{"formula": "InS2Sc", "sg": "R-3m, rhombohedral", "xc": "ML-r2SCAN meta-GGA", "hole mass [m0]": 0.292}
{"formula": "Bi2O7Si2", "sg": "C2/c, monoclinic", "xc": "ML-r2SCAN+rVV10, averaged at 300 K", "direction-averaged hole mass [m0]": 1.52}
{"formula": "BiClHfO6OsPb", "sg": "P-1, triclinic", "xc": "ML-r2SCAN+rVV10, averaged at 300 K", "direction-averaged hole mass [m0]": 3.07}
{"formula": "CsLiO6P2", "sg": "C2/c, monoclinic", "xc": "ML-r2SCAN meta-GGA", "hole mass [m0]": 11.1}
{"formula": "SiNTe", "sg": "P21/c", "xc": "ML-r2SCAN+rVV10", "hole mass [m0]": 0.57}
{"formula": "BaPd2S4Sn", "sg": "C2, monoclinic", "xc": "ML-r2SCAN+rVV10", "hole mass [m0]": 1.09}
{"formula": "MgO6RhSi2", "sg": "I4/m, tetragonal", "xc": "ML-r2SCAN meta-GGA", "hole mass [m0]": 7.8}
{"formula": "CaNiO6Te", "sg": "P312, trigonal", "xc": "ML-r2SCAN+U", "hole mass [m0]": 5.3}
{"formula": "C9H12N4O", "sg": "P-1, triclinic", "xc": "ML-r2SCAN+rVV10", "hole mass [m0]": 7.6}
{"formula": "C6H8N12Zn", "sg": "P-1, triclinic", "xc": "ML-r2SCAN+rVV10", "hole mass [m0]": 10.2}
{"formula": "CoF6In", "sg": "C2/m, monoclinic", "xc": "ML-r2SCAN+U+rVV10", "hole mass [m0]": 6.7}
{"formula": "Cd2Na3O6Ta", "sg": "C2/m, monoclinic", "xc": "ML-r2SCAN+rVV10", "hole mass [m0]": 3.00}
{"formula": "Al2Cs2F2O3", "sg": "C2/m, monoclinic", "xc": "ML-r2SCAN meta-GGA", "hole mass [m0]": 6.6}
{"formula": "MgNiTiO(PO4)2", "sg": "Pnma", "xc": "ML-r2SCAN+U", "hole mass [m0]": 5.2}
{"formula": "AuBeS3Sc", "sg": "P1, triclinic", "xc": "ML-r2SCAN meta-GGA", "hole mass [m0]": 0.74}
{"formula": "Ca3Cd5Ni2O20", "sg": "C2, monoclinic", "xc": "ML-r2SCAN meta-GGA", "hole mass [m0]": 4.9}
{"formula": "C10H6Cl2N2O2", "sg": "P21/c, monoclinic", "xc": "ML-r2SCAN+rVV10", "hole mass [m0]": 5.6}
{"formula": "Ca2O6Si3Tc", "sg": "P21, monoclinic", "xc": "ML-r2SCAN meta-GGA", "hole mass [m0]": 3.9}
{"formula": "KNaO7Se2", "sg": "P-1, triclinic", "xc": "ML-r2SCAN meta-GGA", "hole mass [m0]": 14.0}
{"formula": "C4H7N3O5S", "sg": "Cc, monoclinic", "xc": "ML-r2SCAN+rVV10", "hole mass [m0]": 12.3}
{"formula": "CdGaLiSe3", "sg": "Cm, monoclinic", "xc": "ML-r2SCAN+rVV10", "hole mass [m0]": 0.76}
{"formula": "Cs2Re3Se6", "sg": "C2/c", "xc": "ML-r2SCAN+rVV10", "hole mass [m0]": 1.71}
{"formula": "MoO9S2", "sg": "P21/c, monoclinic", "xc": "ML-r2SCAN+rVV10", "hole mass [m0]": 16.3}
{"formula": "As5Ba2KMg2Mn3", "sg": "P4/nmm, tetragonal", "xc": "ML-r2SCAN+rVV10", "hole mass [m0]": 0.99}